Surrogate-model predictions

HfO2 (No. 29), pair made of Hf-site Sn and Hf-site Al
functional: ML-estimated HSE06
E_bind for neutral pair from neutral constituents (energy cost of separating the pair): 0.17 eV

GaN, pair made of Ga-site Hf and N-site As
functional: ML-HSE06
E_bind for neutral pair from neutral constituents (energy cost of separating the pair): -0.17 eV

3C-SiC (No. 216), pair made of Si-site S and C-site Ge
functional: estimated HSE06
E_bind for Ge_{C}^0 + S_{Si}^+1 -> (Ge_{C}–S_{Si})^+1 (energy cost of separating the pair): 0.72 eV

cubic CaF2, pair made of Ca-site Sn and F-site I
functional: estimated HSE06
E_bind for I_{F}^0 + Sn_{Ca}^+2 -> (I_{F}–Sn_{Ca})^+2 (energy cost of separating the pair): 1.23 eV

BN (F-43m), Sc on B's site next to interstitial Cu
functional: surrogate HSE06
E_bind for Sc_{B}^0 + Cu_{i}^0 -> (Sc_{B}–Cu_{i})^0 (energy cost of separating the pair): 0.87 eV

CdTe, pair made of a Te monovacancy and Te-site Si
functional: ML-estimated HSE06
E_bind for EF at the VBM (energy cost of separating the pair): 0.26 eV

AlN, pair made of Al-site Y and N-site O
functional: ML-predicted HSE06
E_bind for EF at the VBM (energy cost of separating the pair): 0.43 eV

Si, pair made of a substitutional Pd atom and a substitutional P atom
functional: estimated HSE06
E_bind for P_{Si}^+1 + Pd_{Si}^0 -> (P_{Si}–Pd_{Si})^+1 (energy cost of separating the pair): 0.54 eV

bixbyite Sc2O3, pair made of an interstitial Cu atom and O-site F
functional: ML-estimated HSE06
E_bind for F_{O}^+1 + Cu_{i}^+1 -> (F_{O}–Cu_{i})^+2 (energy cost of separating the pair): -0.12 eV

α-quartz SiO2, pair made of Si-site Sc and O-site N
functional: surrogate HSE06
E_bind for N_{O}^+1 + Sc_{Si}^+1 -> (N_{O}–Sc_{Si})^+2 (energy cost of separating the pair): 2.99 eV

bixbyite In2O3, pair made of an interstitial F atom and O on the In site
functional: ML-estimated HSE06
E_bind for O_{In}^+2 + F_{i}^0 -> (O_{In}–F_{i})^+2 (energy cost of separating the pair): 1.08 eV

HfSiO4 (I41/amd), Si on Hf's site next to Sn on Hf's site
functional: estimated HSE06
E_bind for Si_{Hf}^-2 + Sn_{Hf}^-2 -> (Si_{Hf}–Sn_{Hf})^-4 (energy cost of separating the pair): -0.64 eV